Mn3RuRh12 [P4/mmm], (101) surface by ML-RPBE → adsorption energy of OH by RPBE -0.14 eV
Zr$_{5}$Co$_{3}$N [R3m], (11$\bar{2}$6) surface by an ML model of the study of adsorption in HSE06 (starting from r2SCAN's structures) → adsorption energy of CO by HSE06 -2.97 eV
Sr$_{2}$Au [C2/m], (11$\bar{1}$) surface by ML-BEEF-vdW, on RPBE's structures → adsorption energy of H by BEEF-vdW -0.40 eV
CuWO$_{4}$ (copper tungstate) [P2/c], (001) surface by an ML model of the study of adsorption in HSE06 (starting from r2SCAN's structures) → adsorption energy of CO by HSE06 -0.40 eV
Y$_{3}$Nb$_{7}$Se$_{14}$S [P6$_{3}$/mmc], (0001) surface by ML-RPBE → adsorption energy of O by RPBE -0.19 eV
Na$_{2}$ZrO$_{3}$ (sodium zirconate) [C2/c], (010) surface by ML-r2SCAN → adsorption energy of H by r2SCAN 0.84 eV
Nb$_{3}$InC$_{2}$ [P6$_{3}$/mmc], (10$\bar{1}$0) surface by ML-RPBE → adsorption energy of OH by RPBE -1.03 eV
BGeAs [R$\bar{3}$m], (10$\bar{1}$1) surface by an ML model of the study of adsorption in HSE06 (starting from r2SCAN+rVV10's structures) → adsorption energy of S by HSE06 -0.88 eV